Surrogate-model predictions

| Compound | Case | Functional | Remark | Result |
|---|---|---|---|---|
| bixbyite In2O3 | Cl on O's site next to Li on In's site | ML-HSE06 | shallow levels aren't counted | energy of the 0/-1 transition above the valence band top 0.9 eV |
| rhombohedral perovskite LaAlO3 | nearest-neighbour configuration of the Mn_i defect and N occupying one O site | estimated HSE06 | shallow levels aren't counted | transition level above valence band (+1/0) 3.13 eV |
| α-Al2O3 | complex of a N_O substitution and a Te_O substitution | ML-HSE06 | shallow levels aren't counted | +1/0 level relative to the VBM 2.97 eV |
| cuprite Cu2O | Li_i defect immediately neighbouring the Mn_Cu substitutional defect | estimated HSE06 | shallow levels aren't counted | transition level for +2/+1 relative to the VBM 0.78 eV |